{"formula": "Ag6Cd3MgLi2F16", "sg": "P6_3", "xc": "ML-r2SCAN shifted to the HSE06 gap", "n_c(589 nm)": 1.66}
{"formula": "Au2AlLa2", "sg": "Cmc21", "xc": "ML-r²SCAN", "imaginary part of the dielectric constant due to interband transitions at 3 eV": 7.9}
{"formula": "MgAuBa2N", "sg": "P2_1/m", "xc": "ML-r²SCAN", "lowest plasmon excitation energy [eV]": 8.2}
{"formula": "Ru2ZrSi", "sg": "R3m", "xc": "ML-r²SCAN", "energy gain of the FM state over the most stable alternative spin configuration [meV per magnetic atom]": -1}
{"formula": "LiSnOCl", "sg": "Pca21", "case": "at 300 K", "xc": "ML-r²SCAN", "LTC along the c-axis [W/m·K]": 2.50}
{"formula": "AlZrSc", "sg": "P6_3/mmc", "xc": "ML-r²SCAN", "average volume per atom [Å³ per atom]": 20.9}
{"formula": "PtIrMgSc", "sg": "P4mm", "xc": "ML-r²SCAN", "elastic constant C12 [GPa]": 117}
{"formula": "Hf15La2S26O7", "sg": "C2/m", "case": "at 300 K", "xc": "ML-r²SCAN", "phonon frequency below which 90% of the heat is carried [1/cm]": 135}
{"formula": "Al5Cu7Sc", "sg": "Imm2", "xc": "ML-r²SCAN", "imaginary part of the dielectric constant due to interband transitions at 1 eV": 44.5}
{"formula": "Co3SrCl5", "sg": "Pmn21", "xc": "ML-r2SCAN+U shifted to the HSE06 gap", "photon energy at which the direct absorption coefficient reaches 1 μm⁻¹ [eV]": 3.17}
{"formula": "PuK8O6", "sg": "R-3", "xc": "ML-r²SCAN", "Debye temperature θ_D from the average phonon frequency [K]": 385}
{"formula": "CdCuBrCl3", "sg": "P2/c", "xc": "ML-r2SCAN+U+rVV10 shifted to the HSE06 gap", "refractive-index anisotropy at 589 nm": 0.34}